Machine-learning estimates, not calculations

Calculations on Cu3Sn(021) with a NdGa2(0001) overlayer with ML-estimated r²SCAN+rVV10 yield a work of separation of 2.39 J/m².
Calculations on I-42d CaGeN2(110) on C2/c LaNbO4(22-1) with ML-estimated r²SCAN+rVV10 yield a work of separation of 1.86 J/m².
With ML-estimated r²SCAN+rVV10, we obtain for Cmcm Ta3N5(110) on Cmc21 Bi2GeO5(100) a work of separation of 1.66 J/m².
Calculations on P63/mmc Ho(0001) on Fm-3m ZrO2(111) with ML-estimated r²SCAN+rVV10 (remark: this method failed a lab check: work of separation) yield a work of separation of 2.26 J/m².
Calculations on a Sn(100)/NbSi2(0001) stack with ML-estimated r²SCAN+rVV10 (remark: this method has passed no lab check, and failed one on pairs that react) yield a work of separation of 1.86 J/m².
Calculations on an Ag(001)/brookite-type TiO2(001) stack with ML-estimated r²SCAN+rVV10 (remark: this method failed a lab check: a work of adhesion's change between two substrates) yield a work of separation of 0.73 J/m².
Calculations on LaNi2(100) with a CuAu(001) overlayer with ML-estimated r²SCAN+rVV10 yield a work of separation of 3.3 J/m².
With ML-estimated r²SCAN+rVV10, we obtain for ZrSe2(0001) with a KErTe2(10-11) overlayer a work of separation of 0.22 J/m².
Calculations on P4/mmm Ca3BN3(110) on C2/m As2Te3(100) with ML-estimated r²SCAN+rVV10 yield a work of separation of 0.53 J/m².
With ML-estimated r²SCAN+rVV10, we obtain for Pd3S(001) with an Au(100) overlayer a work of separation of 2.33 J/m².
With ML-estimated r²SCAN+rVV10, we obtain for PtTe(0001) with a Zr5Ge3(0001) overlayer a work of separation of 2 J/m².
With ML-estimated r²SCAN+rVV10, we obtain for BaTe2(101) with a Ta3S2(010) overlayer (remark: this method failed a lab check: work of separation) a work of separation of 0.44 J/m².
Calculations on Sc4C3(110) with an YAg(110) overlayer with ML-estimated r²SCAN+rVV10 (remark: this method failed a lab check: work of separation) yield a work of separation of 2.63 J/m².
With ML-estimated r²SCAN+rVV10, we obtain for Cmcm NiB(111) on Pnnm CaCl2(110) (remark: this method failed a lab check: work of separation) a work of separation of 0.3 J/m².
Calculations on HoMg(100) with a WSi2(001) overlayer with ML-estimated r²SCAN+rVV10 yield a work of separation of 3.54 J/m².
Calculations on CuInO2(01-12) with a ScPtSb(100) overlayer with ML-estimated r²SCAN+rVV10 yield a work of separation of 1.47 J/m².
Calculations on ZrNi3(0001) with a ZrGe2(010) overlayer with ML-estimated r²SCAN+rVV10 yield a work of separation of 3.4 J/m².
Calculations on Pm-3n V3Sn(111) on Im-3m W(110) with ML-estimated r²SCAN+rVV10 yield a work of separation of 4.79 J/m².
Calculations on P-6m2 NbN(10-11) on R-3m NaLuS2(0001) with ML-estimated r²SCAN+rVV10 (remark: this method failed a lab check: work of separation) yield a work of separation of 0.76 J/m².
With ML-estimated r²SCAN+rVV10, we obtain for a Pt(111)/Ta-terminated tungsten carbide-type TaN(10−12) stack (remark: this method has passed no lab check, and failed one on pairs that react) a work of separation of 5.62 J/m².
Calculations on Au(100) with a HfB2(11-20) overlayer with ML-estimated r²SCAN+rVV10 yield a work of separation of 3.29 J/m².
With ML-estimated r²SCAN+rVV10, we obtain for hexagonal C(0001) with an AuSn4(110) overlayer a work of separation of 0.32 J/m².
Calculations on Fd-3m Ti2C(110) on P63/mmc NiAs(10-10) with ML-estimated r²SCAN+rVV10 yield a work of separation of 3.85 J/m².
With ML-estimated r²SCAN+rVV10, we obtain for a Pt(111)/W2C(111) stack (remark: this method has passed no lab check, and failed one on pairs that react) a work of separation of 4.32 J/m².
With ML-estimated r²SCAN+rVV10, we obtain for NdCd(100) with a ZrNi3(0001) overlayer a work of separation of 3.14 J/m².
With ML-estimated r²SCAN+rVV10, we obtain for Rb2S(110) with an Al(110) overlayer (remark: this method failed a lab check: work of separation) a work of separation of 0.73 J/m².
Calculations on AlSb(110) with a RbH(110) overlayer with ML-estimated r²SCAN+rVV10 yield a work of separation of 1.18 J/m².
Calculations on R32 Ni3Se2(10-11) on Pnnm RuSb2(101) with ML-estimated r²SCAN+rVV10 (remark: this method failed a lab check: work of separation) yield a work of separation of 1.23 J/m².
With ML-estimated r²SCAN+rVV10, we obtain for Mo3Si(110) with a FeNi(001) overlayer a work of separation of 5.04 J/m².
Calculations on NiAl(110) with a PtCoO2(01-12) overlayer with ML-estimated r²SCAN+rVV10 yield a work of separation of 2.71 J/m².
Calculations on cubic ZrO2(110) with a Lu2O3(110) overlayer with ML-estimated r²SCAN+rVV10 yield a work of separation of 3.18 J/m².
With ML-estimated r²SCAN+rVV10, we obtain for Pt2Ge3(100) with a Co2FeAl(111) overlayer a work of separation of 3.81 J/m².